formula & theory & remark & predicted Tauc gap [eV] \\
\hline
Si$_{27.2}$Li$_{12.2}$O$_{60.6}$ glass & ML-r²SCAN with HSE06's shift & a learned potential made the glass; this method failed a lab check & 6.9 \\